Estimates from a network trained on simulations for possibly hypothetical materials

Compound, Method, Remark, Density (d) [g/cc]
"amorphous indium-germanium-sulfur (17 at.% In, 70 at.% Ge and 13 at.% S)", ML-r²SCAN+rVV10, a learned potential made the glass, 5.29
"zirconium-titanium-boron metallic glass (36 at.% Zr, 28 at.% Ti and 36 at.% B)", ML-r2SCAN, a learned potential made the glass, 5.46